Estimates for ideal, clean interfaces

According to ML-estimated r²SCAN+rVV10, Ag(110) (Fm-3m)/Zr(10-11) (P63/mmc) has a work of separation of 2.88 J/m².